Rough figures, taken from calculations and perturbed at random.

For the junction between CdSSe (75% Se) and ZnSTe (81.25% Te), (110) orientation, at the in-plane lattice constant of Cd0.5Mg0.5Se, we find the approximate HSE06 with spin–orbit coupling electron barrier from the first layer into the second to be 1.15 eV.
Here the electron barrier from the first layer into the second for Hg0.5Mg0.5S0.0625Se0.9375/ZnTe on GaSb(001) is given by approximate HSE06 with spin–orbit coupling as 1.5 eV.
Our approximate HSE06 with spin–orbit coupling estimate of the electron barrier from the first layer into the second for In0.5Al0.25Ga0.25Sb/AlSb on GaSb(001) is 0.21 eV.
The entry for the junction between In0.375Al0.625As0.4375P0.5625 and AlAs, (001) orientation, at the in-plane lattice constant of GaAs records the approximate HSE06 with spin–orbit coupling electron barrier from the first layer into the second as about -0.23 eV.
In the case of the junction between InAlSb (56.25% In) and InGaSb (18.75% In), (110) orientation, at the in-plane lattice constant of InAs0.5625Sb0.4375, the electron barrier from the first layer into the second from approximate HSE06 with spin–orbit coupling is about -0.7 eV.
For the junction between β-AlIn0.25Ga0.75O3 and β-(Al0.625Ga0.375)2O3, (010) orientation, at the in-plane lattice constant of β-Ga2O3, the electron barrier from the first layer into the second expected from approximate dielectric-dependent hybrid with spin–orbit coupling is 0.70 eV.
The approximate HSE06 with spin–orbit coupling value of the electron barrier from the first layer into the second for the junction between Hg0.125Zn0.875Se0.5625Te0.4375 and ZnSeTe (50% Te), (001) orientation, at the in-plane lattice constant of InP is about 0.3 eV.
The approximate HSE06 with spin–orbit coupling functional places the electron barrier from the first layer into the second for the junction between GaAs and GaAsP (56.25% P), (001) orientation, at the in-plane lattice constant of GaAs at 0.3 eV.
For the junction between InAsSb (43.75% Sb) and AlSb, (001) orientation, at the in-plane lattice constant of InAs0.75Sb0.25 (remark: a layer has next to no gap), the electron barrier from the first layer into the second at the approximate HSE06 with spin–orbit coupling level of theory is about 1.24 eV.
Density functional theory with approximate HSE06 with spin–orbit coupling puts the electron barrier from the first layer into the second for GaAs/In0.6875Al0.3125P on GaAs(001) at about 0.4 eV.
Our approximate dielectric-dependent hybrid with spin–orbit coupling estimate of the electron barrier from the first layer into the second for the junction between BaSnO3 and Y0.5Bi0.5Al0.25Lu0.75O3, (001) orientation, at the in-plane lattice constant of Y0.5Bi0.5Al0.25Lu0.75O3 (remark: this method failed a lab check: barrier for electrons) is 2.50 eV.
System: the junction between In0.25Al0.25Ga0.5As0.25Sb0.75 and In0.125Al0.4375Ga0.4375Sb, (001) orientation, at the in-plane lattice constant of InAs; functional: approximate HSE06 with spin–orbit coupling; electron barrier from the first layer into the second: 0.5 eV.
We report the approximate dielectric-dependent hybrid with spin–orbit coupling electron barrier from the first layer into the second for β-Al0.75Ga1.25O3/β-Al0.75In0.25GaO3 on β-Ga2O3(010) as about -0.09 eV.
We consider the junction between InP and GaAsSb (25% Sb), (001) orientation, at the in-plane lattice constant of InP, for which the approximate HSE06 with spin–orbit coupling electron barrier from the first layer into the second is 0.06 eV.
In the approximate dielectric-dependent hybrid with spin–orbit coupling description of CaZrO3/LaAl0.25Sc0.75O3 on BaTiO3(001) (remark: this method failed a lab check: barrier for electrons), the electron barrier from the first layer into the second is 0.62 eV.
The approximate HSE06 with spin–orbit coupling data give the electron barrier from the first layer into the second for the junction between InAlAs (6.25% In) and GaAsSb (31.25% Sb), (001) orientation, at the in-plane lattice constant of GaAs as -0.2 eV.
Property: electron barrier from the first layer into the second; system: the junction between SiGe (84.375% Ge) and SiGe (50% Ge), (001) orientation, at the in-plane lattice constant of Si0.5Ge0.5; approximate HSE06 with spin–orbit coupling value: -0.2 eV.
Using approximate HSE06 with spin–orbit coupling, we find that the electron barrier from the first layer into the second for the junction between AlSb and In0.3125Al0.25Ga0.4375As0.125Sb0.875, (001) orientation, at the in-plane lattice constant of AlAs0.125Sb0.875 is -0.7 eV.
